Surrogate-model predictions

wurtzite GaN, B_Ga-Ta_Ga pair by ML-estimated HSE06 => energy gain upon B_Ga(0) + Ta_Ga(+2) → B_Ga–Ta_Ga(+2) 0.24 eV
cubic diamond (carbon), complex of a vanadium interstitial defect and the vacancy by surrogate DFT-HSE06 => binding energy (positive if they attract) (v_C(0) + vanadium_i(+1) → v_C–vanadium_i(+1)) 7.33 eV
zinc-blende GaAs [F-43m], Sc replacing a Ga atom beside F replacing an As atom by ML-HSE06 => binding energy evaluated at the valence band's top 0.68 eV
zinc-blende SiGe, Mn at a Ge site paired with a N atom at an interstitial site, an ordered alloy by ML-estimated HSE06 => binding energy of the 0 complex 1.23 eV
diamond cubic Si [Fd-3m], P on Si's site next to interstitial vanadium (V, which isn't a vacancy) by ML-HSE06 => pair binding energy (neutral defects, positive = bound) 0.51 eV
zinc-blende InP, zinc substituting for indium paired with a copper interstitial by ML-predicted HSE06 => binding energy (positive if they attract) (Fermi level at the valence band's top) 0.52 eV
bixbyite In2O3 [Ia-3], Re at a site normally held by In immediately neighbouring one Fe atom in an interstitial position by ML-estimated HSE06 => energy lowering upon pairing, Re_In(+1) + Fe_i(0) → Re_In–Fe_i(+1) 0.43 eV
wurtzite AlN, single O atom replacing N adjacent to the Te_N substitutional defect by ML-predicted HSE06 => Fermi-level-dependent binding energy at mid-gap -0.27 eV